Estimates, from a fitted model

Table. ML-estimated elastic constant C33 [GPa].
Ba2Br3F9, 49
Hf2HoRu2C, 280
RbC3, 41
HfH2F6, 51
Ti0.25Fe0.75B1.97, 390
AlC6, 210
Li3Ir4 (I4/mmm), 210
Mg5Ge3, 110
Y3BiP4O16, 190
Ti4CdO9, 280
FeO6, 30
LaSn2 (No. 194), 100
B6Ir, 510
RbFe(WO4)2, 50
Si3As4, 100
LuNi2B2N, 330
CeRhTl5, 110
La2Mo (No. 194), 90
Sr5Ti5O14, 340
F2 (No. 194), 11
Fe5P2, 280
HoNi2Rh2C, 310
SrMgClF3, 90
Mn0.4Sb0.6O2, 160
Mo5GeB2, 400
Co2Ir (No. 191), 400
B2Os5Si, 535
Zr2Ga2Fe, 200